Zn4V2O9 (space group P-3c1, No. 165) by ML-DD-r2SCANH -> predicted band gap 3.22 eV
BaSrBiInO6 (space group P3m1, No. 156) by ML-HSE -> predicted band gap 1.62 eV
Zn3GeO (space group Pm-3m, No. 221) by ML-GW (G0W0 from HSE06) -> predicted band gap 0.20 eV
K3La3PaTe8 (space group R-3m, No. 166) by ML-HSE -> predicted band gap 1.90 eV
K(ScF4)2 (space group P-4) by ML-HSE -> predicted band gap 2.50 eV
C8H6Cu2Br2N2 (space group P21/c, No. 14) by ML-HSE -> predicted band gap 2.02 eV
K6CaOsS3O (space group Cmmm, No. 65) by ML-HSE -> predicted band gap 1.39 eV
TaSbO5 (space group Cc, No. 9) by ML-DD-r2SCANH with spin-orbit coupling -> predicted band gap 5.22 eV
Na2LiMgCuF8 (space group P-42m) by ML-HSE -> predicted band gap 3.65 eV
calcium ferrite-type strontium scandate by ML-HSE -> predicted band gap 5.19 eV
Pa2CrH2N (space group P4/mmm, No. 123) by ML-HSE -> predicted band gap 0.00 eV
InGaSb2 (space group P1) by ML-DD-r2SCANH with spin-orbit coupling -> predicted band gap 0.40 eV
Cs2YPuSe4 (space group P2/m, No. 10) by ML-HSE -> predicted band gap 2.05 eV
TbInO3 (space group R-3) by ML-HSE (remark: 4f levels left out) -> predicted band gap 4.44 eV
Rb6LaTl2F15 (space group C222) by ML-DD-RSH-CAM with spin-orbit coupling -> predicted band gap 8.86 eV
Sr3InPd16O36 (space group P1, No. 1) by ML-HSE -> predicted band gap 0.29 eV
CaYScSe4 (space group P-1, No. 2) by ML-HSE -> predicted band gap 2.01 eV
YBiO2Se (space group Cmcm, No. 63) by ML-HSE -> predicted band gap 2.68 eV
NaCoBeH6 (space group Pnna) by ML-HSE -> predicted band gap 4.32 eV
LiRb2K(SiO3)2 (space group P321, No. 150) by ML-HSE -> predicted band gap 5.83 eV
BiZrSbO6 (space group P-31c, No. 163) by ML-G0W0 with spin-orbit coupling -> predicted band gap 3.58 eV
Lu10Sc5InBi16O48 (space group R3m, No. 160) by ML-HSE -> predicted band gap 3.63 eV
Cs5RbPtTe2 (space group Pm, No. 6) by ML-HSE -> predicted band gap 2.49 eV
TlNiW2F18 (space group P63cm, No. 185) by ML-HSE -> predicted band gap 2.82 eV
CsKBa2As2 (space group P4mm, No. 99) by ML-HSE -> predicted band gap 1.27 eV
Sr2CaSnS4 (space group P-421c, No. 114) by ML-HSE -> predicted band gap 1.21 eV
Ac3BiP2 (space group P-3m1, No. 164) by ML-HSE -> predicted band gap 0.00 eV
MgCaYVO6 (space group P21, No. 4) by ML-HSE -> predicted band gap 3.70 eV
NaZn4AsP2 (space group R-3m, No. 166) by ML-HSE -> predicted band gap 0.92 eV
NH4(HF)3F (space group R3c, No. 161) by ML-HSE -> predicted band gap 9.56 eV
Ba3La4Sn4 (space group Immm, No. 71) by ML-HSE -> predicted band gap 0.00 eV
TlSb3O6 (space group I-42m, No. 121) by ML-HSE -> predicted band gap 3.09 eV